crystal; symmetry; system; theory; result
Ga4 Sr1; I4/mmm, #139; -; ML-r²SCAN; reflectivity at the dip 55.8 %
Cr1 Sb4 Ti3 Y3; P1, #1; -; ML-r²SCAN; transverse sound velocity 2.74 km s⁻¹
Mg9In14GeS32; R3m; -; ML-r²SCAN; maximum effective transverse piezoelectric stress constant of a clamped thin film 0.226 C/m2
Ba1 Gd1 O6 Zr2; P4/mmm, #123; -; ML-r²SCAN+U; volume dependence of the magnetic moment, ∂ln m/∂ln V 0.12
Ge3 S8 Sr2; C2/m, #12; -; ML-r²SCAN; RI 2.32
O19 Sr7 W4; C2/m, #12; -; ML-r²SCANh, of the electrons alone, at long wavelengths; RI 2.02
MgZnSe2; P-4m2; -; ML-r²SCAN; maximum polar LO phonon wavenumber 336 cm-1
NiSi₂(111)/ZrRu(111) stack; -; -; ML-r²SCAN+rVV10; CPD 0.56 eV
Al2 Pd3 Tl4; C2/m, #12; -; ML-r²SCAN; reflectivity at the dip 55.7 %
Ruddlesden–Popper KLaTiO₄; -; at a temperature of 300 K; ML-r²SCAN+U; median speed of heat-carrying phonons 2.88 km s⁻¹
F3 In1 Mg1; Pm3̄m, #221; -; ML-r²SCAN+rVV10; theoretical minimum κ_L 1.10 W/m-K
Ga2 Hf1 Ta2 Te4; Pmmm, #47; -; ML-r²SCAN+rVV10; electronic DOS at the Fermi energy 0.335 per eV per atom
K1 O3 Si1; P3̄1m, #162; -; ML-r²SCAN; ε_ionic 3.22
Sn2 Ta2 Zn3; R3m, #160; -; ML-r²SCAN; vib. free energy (100 K) 21.0 meV/atom
F1 O3 Sb1 Te1; Pnma, #62; -; ML-r²SCAN+rVV10 shifted to the HSE06 gap; optical absorption coefficient for vertical transitions at a wavelength of 589 nm 0.0 per μm
B2 Ni7 Y3; P6₃/mmc, #194; -; ML-r²SCAN; product of resistivity and electron mean free path along the most favourable axis 15.0 ×10⁻¹⁶ Ω m²